{"formula": "Bi2Cs3Br9 perovskite", "case": "(10-11) surface, from the bulk band edges", "xc": "ML-r²SCAN+rVV10", "ionization energy [eV]": 6.28}
{"formula": "ZnSrPF", "sg": "P4/nmm, No. 129", "case": "(100) surface, from the bulk band edges", "xc": "ML-HSE06 hybrid DFT", "ionization energy [eV]": 4.09}
{"formula": "SrS2C2N2", "sg": "C2/c, No. 15", "case": "(111) surface, from the bulk band edges", "xc": "ML-HSE06 hybrid DFT", "ionization energy [eV]": 7.23}
{"formula": "UBa3LiS6", "sg": "R-3c, No. 167", "case": "(10-14) surface, from the bulk band edges", "xc": "ML-HSE06 hybrid DFT", "ionization energy [eV]": 4.64}
{"formula": "V3Cr2CdO8", "sg": "C2/m, No. 12", "case": "(001) surface, from the bulk band edges", "xc": "ML-r2SCAN meta-GGA", "ionization energy [eV]": 3.75}
{"formula": "Fe2O3", "sg": "Pbcn, No. 60", "case": "(010) surface, from the bulk band edges", "xc": "ML-HSE06 hybrid DFT", "ionization energy [eV]": 7.47}
{"formula": "BaSi2-type BaGe2", "case": "(100) surface, from the bulk band edges", "xc": "ML-HSE06 hybrid DFT", "ionization energy [eV]": 3.24}
{"formula": "MoKAsS", "sg": "R3m, No. 160", "case": "(11-20) surface, from the bulk band edges", "xc": "ML-r²SCAN+rVV10", "ionization energy [eV]": 3.31}
{"formula": "ZrHf2Mg3N6", "sg": "C2/m, No. 12", "case": "(001) surface, from the bulk band edges", "xc": "ML-HSE06 hybrid DFT", "ionization energy [eV]": 4.10}
{"formula": "NbGaO4", "sg": "Cmcm, No. 63", "case": "(112) surface, from the bulk band edges", "xc": "ML-HSE06 hybrid DFT", "ionization energy [eV]": 8.92}
{"formula": "V6Nb7Cs3Si8O46", "sg": "Pm, No. 6", "case": "(001) surface, from the bulk band edges", "xc": "ML-HSE06 hybrid DFT", "ionization energy [eV]": 4.81}
{"formula": "ordered Cs0.5K0.5Al3O2N2", "sg": "Pm, No. 6", "case": "(001) surface, from the bulk band edges", "xc": "ML-HSE06 hybrid DFT", "ionization energy [eV]": 2.44}